At the ML-r²SCAN level, a-Ba₂₁Te₄₅Se₃₄ (at.%) (remark: a learned potential made the glass) shows a static dielectric constant of 24.